Cs3LiP2O7(010) surface in C2221, orthorhombic, from the bulk band edges / ML-hybrid DFT (HSE06) / ionization potential: 5.31 eV
LiAl2Ga2SnRh2(001) surface in I-4m2, tetragonal / ML-DFT (r2SCAN) / γ_surf: 0.89 J m-2